At the ML-HSEsol level, cubic Ba$_{4}$Cu$_{3}$TiO$_{9}$ (Pm$\bar{3}$n) shows an estimated VBM–CBM gap of 2.3 eV. At the ML-r²SCAN+rVV10 level, the (102) orthorhombic Cd$_{2}$Be$_{2}$N$_{2}$IBr surface (Pbca) shows a γ$_{surf}$ of 0.6 J/m2.